Rough figures, taken from calculations and perturbed at random.

[approximate r2SCAN] The ΔE_m ([0 0 1] direction) for Al_i migration in rutile titanium dioxide (P4_2/mnm, tetragonal, +3 charge state) is about 0.31 eV.
For R-3m Sr3P2O8(0001) on Fm-3m Li3Sb(111), the work of separation W_sep at the approximate r2SCAN+rVV10 level of theory is 1.14 J/m².
For the H–As complex (H_i–As_Ge) in diamond-cubic germanium, we find the approximate r2SCAN pair binding energy ((As_Ge–H_i)^× from As_Ge^• + H_i′, isolated defects minus complex) to be about 0.70 eV.
Density functional theory with approximate HSE06 puts the (1+/2+) level relative to the valence band maximum for Al vacancy in rhombohedral LaAlO3 (R-3c) (remark: the host may rearrange around v_Al(+2); the host may rearrange around v_Al(+1); a lower state of v_Al(+2) may be missing) at about 1.12 eV.
For S on N's site next to Si on Al's site in wurtzite AlN (P63mc), the pair binding energy ((S_N–Si_Al)^•• from S_N^• + Si_Al^•, isolated defects minus complex) expected from approximate HSE06 is -0.6 eV.
We report the approximate LDA (VASP) E_seg per defect for the N-doped Co Σ3(111) grain boundary (tight substitutional site, 4-fold cell) as 2.0 eV.
The segregation energy from bulk Si that approximate r2SCAN assigns to interstitial Cl at the Si0.5Ge0.5/Si(111) interface (areal density 1.95 × 10¹⁴ cm⁻²) (remark: the alloy is an ordered stand-in) is about -0.25 eV.
Note on Hf3Os on amorphous Al2O3 (remark: a learned potential made the glass): work of separation W_sep without relaxation with approximate r2SCAN is about 3.44 J/m².
